Crystal  Symmetry  System  Functional  Remark  Result
amorphous Hf38Si30Mg27Ti5 oxide  -  -  ML-r²SCAN with HSE06's shift  a learned potential made the glass; this method failed a lab check  refractive index at 633 nm 1.830
SnIn₂Ir₂MnY₃  Pmm2  -  ML-r2SCAN  -  stiffness coefficient c33 148 GPa
Gd2ScZn2  R-3  -  ML-r2SCAN  -  magnetic moment per atom 1.298 μ_B/atom
Al₃GaIn₄Sr₂  P-4m2  -  ML-r2SCAN  -  reflectance at 650 nm 59.0 %
Sc4Ir2Ge  R-3m  -  ML-r2SCAN  -  small-sphere absorption in water over the 400–700 nm range 14.4 μm²/μm³
Lu2CoMnO6  P21/c  -  ML-HSE06  -  reflectivity below the band gap 0.159
Rh₆Ti₅Os  P3  -  ML-r2SCAN  -  density of states at the Fermi energy 0.565 per eV per atom
Mg₁₅Ca  P-6m2  -  ML-r2SCAN  -  interband imaginary permittivity ε″ at 1 eV 60
Ag2CrCO2F6  P-1  -  ML-r2SCAN  -  vibrational contribution to the free energy at 200 K 45.9 meV/atom
MgZnB2O5  C2  -  ML-r2SCAN  -  m*_DOS,h 5.9 m₀
HfOsCa₂O₆  P2₁/c  300 K  ML-r2SCAN  -  phononic thermal diffusivity 2.16 mm²/s
LaGa2CuGe2Se6  P3m1  -  ML-r²SCAN shifted to the HSE06 gap  -  threshold energy for direct absorption of 1 per micrometer 1.47 eV
amorphous Al42Si33Hf25 oxynitride with 8% N  -  -  ML-r²SCAN+rVV10  a learned potential made the glass  average bond distance 1.861 angstrom
Tl2Cu(CO3)2  P21/c  -  ML-r2SCAN  -  Poisson's ratio (μ) 0.299
thallium(I) carbonate  Pbca  -  ML-r²SCAN shifted to the HSE06 gap  -  n∞ 2.10
BaBe(PO4)F  Cc  -  ML-r2SCAN  -  maximum longitudinal piezoelectric voltage coefficient 52 mV m/N
GaAgLa₂  Fm-3m  -  ML-r2SCAN  -  interband imaginary permittivity ε″ at 0.75 eV 42.9
GaPtTa₆  Pm-3  -  ML-r2SCAN  -  binding energy per atom relative to free atoms (SOC included) 6.94 eV atom⁻¹
TiO₂(112) [I4₁/amd]/cubic AgCl(100)  -  -  ML-r²SCAN+rVV10  -  interfacial dipole 0.29 eV
AlBi₂Se₄Cl  C2/m  -  ML-r²SCAN+rVV10 shifted to the HSE06 gap  -  η_max of an ideal 0.5 μm thick solar cell (direct transitions only) 15.0 %
Sr2AcTaO6  C2/m  -  ML-r2SCAN  -  IR intensity summed over all modes 10186 km/mol
CaFe₃PPd₃Au₁₂  P4/mmm  -  ML-r2SCAN  -  mass per unit volume 14.4 g/cm^3
Sr2NiHfS5  Cmc21  -  ML-r²SCAN+U and HSE06  -  maximum TSM electromechanical coupling k² 1.7 %
ScPd2Zn10  Fmmm  -  ML-r2SCAN  -  RMS Fermi velocity 6.27 ×10⁵ m/s
TaLiS₃  R-3  300 K  ML-r2SCAN  -  lattice thermal conductivity (kL) 2.25 W m-1 K-1
PTe  I4/mmm  -  ML-r²SCAN+rVV10  -  negative of the ratio of the real to the imaginary part of the permittivity at 633 nm 0.71
ordered Hf₀.₅Ti₂.₅In  I4/mmm  -  ML-r2SCAN  -  bandgap calculated with spin–orbit coupling (SOC) 0.00 eV
Ag₇LiC₄S₁₂  P6₃/mmc  -  ML-r²SCAN shifted to the HSE06 gap  -  n∞ 2.42
CaBa₂Rb₃Se₈  C2  -  ML-r²SCAN+rVV10 and r²SCAN  -  electron polaron binding energy 48 meV
Cu₂V₁₄Nb₇MnP₉  Cc  -  ML-r2SCAN  -  density of states at the Fermi energy 0.605 per eV per atom
SbPbF₅  C2/c  -  ML-r2SCAN  -  predicted Eg (direct) 4.69 eV
ZnAg₅Mg₆  P2/m  -  ML-r2SCAN  -  Debye temperature TD 293 K